Neither calculated nor measured, every value below is a machine-learned model's estimate of what the named method would find. Some random noise has been added.

The short answer is that the ML-estimated r2SCAN segregation energy (dopant energy at the best interface site minus that inside the semiconductor) for one C atom in an interstitial position at the interface between HfMo2 and Si(110) (remark: an idealized interface) is about -3.0 eV.
At the ML-estimated r2SCAN+rVV10 level, the relaxed separation work (lower of the values for leaving the impurity on the film or on the substrate) for a film of Cr(110) on niobium monoxide-type NbO(110) with Cl at a dose of 1.3e15 cm^-2 at the interface (remark: this method has passed no lab check, and failed one on pairs that react) is 1.8 J/m².
This section concerns the Cu(111)/Sc-ended aluminium diboride-type ScB2(0001) interface with 9.1e14 atoms/cm² of B (remark: this method has passed no lab check, and failed one on pairs that react), whose work of separation (relaxed, with the impurity staying on whichever surface gives the lower energy) in ML-estimated r2SCAN+rVV10 is 3.8 J/m².
What does ML-estimated HSE06 give for the pair binding energy (energy of the isolated neutral defects minus that of the neutral pair) of substitutional Cu on the Si site and Zr occupying one Si site side by side in SiGe, ordered as zinc blende (the real alloy is random)? about 1.4 eV.
Entry for Nb(110) on corundum-type Al2O3(11-20) with 4.2 atoms/nm² of H where the two meet (remark: not checked against measurements): ML-estimated r2SCAN relaxed separation energy per unit area = 1.6 J/m².
